## Ru2VHf3 [P4/mmm]
ML-r2SCAN meta-GGA results
ΔHf: -0.58 eV per atom

## NbHf2C2 [C2/m], (20-1) surface plane
an ML model of the study of adsorption in HSE06 (starting from r2SCAN's structures) results
adsorption energy E_ads of COOH calculated with the HSE06 hybrid functional: -2.76 eV

## YPt3(110)/CaCd2Sb2(0001) contact
ML-r2SCAN+rVV10 with HSE06 band edges results
remark: this method failed a lab check
Ec − EF at the interface: 0.51 eV

## NbN [P-6m2], (10-10) surface plane
an ML model of the study of adsorption in HSE06+D4 (starting from r2SCAN's structures) results
adsorption energy of sulfur from HSE06 with the D4 dispersion correction: -2.95 eV

## RhPb on 6H-SiC(000-1)
ML-r2SCAN meta-GGA results
interface energy E_int: 0.79 J m-2

## Rb2K2O [Pbam], (110) surface plane
ML-r2SCAN+rVV10 results
WF: 2.07 eV

## Cs9VFe3Si3Se13 [P-1], (100) surface
ML-r2SCAN+rVV10 results
ionization potential: 2.74 eV

## SnZrO3 [R-3]
ML-HSE06 with spin-orbit coupling where it matters, averaged at 300 K results
HSE06 mean hole effective mass mh*: 0.52 m_e

## Sn2TeS [R-3m]
ML-r2SCAN meta-GGA results
shear modulus μ: 31.2 GPa

## In0.1875Ga0.8125As0.6875P0.3125/In0.6875Al0.125Ga0.1875As (substrate: GaAs(110))
ML-HSE06 + spin-orbit coupling results
remark: this method failed a lab check
Ev(In0.1875Ga0.8125As0.6875P0.3125) - Ev(In0.6875Al0.125Ga0.1875As): -0.33 eV

## amorphous Si61Ca23Ta16 oxide
ML-r2SCAN+rVV10 results
remark: a learned potential made the glass
ρ: 3.49 g/cm3

## InZn12Cs7Te16 [P1], (1-10) surface plane
ML-r2SCAN+rVV10 results
E_surf: 0.34 J m-2

## BeZn3S4 [I-42m], Ce replacing Zn
ML-r2SCAN with HSE06 band edges results
remark: further charges may be stable
donor level (+/0) above Ev: 3.42 eV

## Mg2TiAl2B2O10 [P21/c]
ML-r2SCAN+U results
shear modulus μ: 113 GPa

## Al2NiB2PdSe8 [Pc]
ML-r2SCAN meta-GGA results
ΔHf: -0.53 eV per atom

## Mg4SiS6 [Cc]
ML-HSE06 hybrid DFT results
high-frequency dielectric constant ε∞: 4.27

## ErLiSe2 [R-3m]
ML-HSE06 hybrid DFT results
high-frequency dielectric constant ε∞: 5.84

## Ca2NiTiO6 [R-3]
ML-r2SCAN+U results
predicted electronic band gap: 1.14 eV

## Re2NiO8 [Pa-3]
ML-HSE06 hybrid DFT results
predicted electronic band gap: 5.03 eV

## Zr4SnThSi2O16 [P2], temperature: 300
ML-r2SCAN meta-GGA results
isotropic average of the lattice thermal conductivity tensor at 300 K without isotopic disorder (phonon Boltzmann equation, r2SCAN meta-GGA): 2.05 W/(m·K)

## K2Mg(SO4)2 [P21/c]
ML-r2SCAN meta-GGA results
conduction-band effective mass: 0.55 m_e

## CuCaBa [Cmcm]
ML-r2SCAN meta-GGA results
ΔHf: -0.04 eV per atom

## CoAsS(010)/SiC(110) [F-43m] interface
ML-r2SCAN+rVV10 results
remark: this method failed a lab check
work of separation W_sep: 2.03 J m-2

## Hf3Rh5 on 3C-SiC(001)
ML-r2SCAN with HSE06 band edges results
remark: this method failed a lab check
Ec − EF at the interface: 0.71 eV

## Mg(0001)–HfSe2 monolayer interface
ML-r2SCAN+rVV10 with HSE06 band edges results
remark: this method failed a lab check
Ec − EF at the interface: 0.19 eV

## WTeO6 [R3]
ML-r2SCAN+U results
ΔHf: -1.59 eV per atom

## Ca4Te3S [P2/c]
ML-r2SCAN+rVV10 results
conduction-band effective mass: 0.41 m_e

## CuTaSe2 [P63mc]
ML-r2SCAN meta-GGA results
ΔHf: -0.57 eV per atom

## non-crystalline SiMgScON (16.7 at.% Si, 16.2 at.% Mg, 8.7 at.% Sc, 49.6 at.% O and 8.8 at.% N)
ML-r2SCAN meta-GGA results
remark: a learned potential made the glass
predicted energy gap including band tails: 3.45 eV

## ZnRb2SiTe4 [I-42m]
ML-r2SCAN+rVV10 results
bulk elastic modulus: 22.2 GPa

## TaRuSb [F-43m], interstitial H
ML-DD-RSH-CAM results
remark: further charges may be stable
donor level (+/0) above Ev: 1.18 eV

## Ag2SiS3 [Cc], Ag vacancy (V(Ag)) diffusion, ion charge: 1, path: the easiest
ML-r2SCAN on a learned potential's paths results
migration barrier: 0.19 eV